Estimates, from a fitted model

# ML-estimated enthalpy of formation from the elements [eV/at.]; ML-estimated bulk modulus K [gigapascals]; ML-estimated average volume per atom [Å³]
Ba0.95Sr0.05O (space group Fm-3m, cubic) is -2.86 75 21.1
BiI0.1Br0.9 is -0.48 19.5 34.6
Zn0.87Cu0.13SeO3 is -1.27 47.0 13.79
EuRb4Te3 is -1.37 15.2 46.9
Eu6Ag6B4S3O24 is -2.24 96 12.77
Na2PdBr4 (space group P4/mmm, tetragonal) is -1.27 15.3 29.1
AuPt is 0.03 227 15.83
La2As is -1.15 62 29.3
CsAuBr4 is -0.88 10.7 35.5
GdV is 0.02 60 22.6
Mg6Gd (space group P4/nbm, tetragonal) is -0.07 39.7 24.7
Sr2O2C2 is -1.90 66 16.46
PrOF is -4.16 122 15.18
Cl5Co7GaS6 is -0.77 43.5 18.75
Ni2SiSe4 is -0.46 74 18.78
K2CoS2 is -1.08 26.6 25.9
Sr2TcS4 is -1.58 56 23.2
Zn2Ge is -0.04 71 17.98
Cd0.99Gd0.01O is -1.36 148 13.05
La0.96Mg0.1Fe0.9O3 is -2.88 169 12.02
Mg0.94Co0.06Sb2O6 is -1.98 191 11.04
Pb2Pt3 is -0.28 133 19.65
Bi2Sn2O7 (space group Fd-3m) is -1.66 170 13.33
Fe2Bi is 0.19 87 16.56
CuGeF6 is -2.39 24.5 12.22
Sc5Ge3 is -0.96 91 20.0
RuS1.95Se0.01 is -0.70 192 14.63
Nd(KO)3 is -2.27 47.0 20.4
Re2Se2O13 is -1.09 27.9 14.05
YCrS3 is -1.62 93 18.64
LiH2BrO3 is -0.81 21.6 11.94
BiS0.5Se0.5I is -0.38 23.4 30.9